ML estimates for materials that may not exist (not first-principles results):

Compound, Symmetry, Theory, Remark, Result
SrGaIn6, "P4/mmm, no. 123", ML-r²SCAN, "probably metallic, and in good metals electrons carry most of the heat", minimum lattice thermal conductivity 0.331 W/(m K)
Bi3OsO7, P21, ML-r²SCAN, -, elastic constant (C44) 52.4 GPa
Au2AgAl2, "R-3m, no. 166", ML-r²SCAN, -, density 11.0 g/cm³
HfIrIn, "P-62m, no. 189", ML-r²SCAN, -, colour CIELAB (L*) 75.6
RuNb2O6, "P2_1/c, no. 14", ML-r2SCAN shifted to the HSE06 gap, -, predicted onset above band gap 0.123 eV
GeAgInGa, "Pmmm, no. 47", ML-r²SCAN, -, volume 20.4 Å³/atom
Sc4NiAl2Ga, "R-3m, no. 166", ML-r²SCAN, -, elastic constant (C12) 59 GPa
RbLi3S2, C2/m, ML-r²SCAN, -, electron polaron mass 0.62 m_e
Na3Sc3HfSe8, "R-3m, no. 166", ML-r2SCAN shifted to the HSE06 gap, -, refractive index at 589 nm (along c) 2.54
Y4Sc3Rh2, "C2/m, no. 12", ML-r²SCAN, -, unscreened plasma energy of free electrons 2.09 eV
La2CdGe, "Fm-3m, no. 225", ML-r²SCAN, -, interband ε2 (1 eV) 36.4
(2 1 0)-oriented Cu3NbTe4 surface, "P-43m, no. 215", ML-r2SCAN+rVV10, -, tensile surface stress averaged over directions 0.13 N/m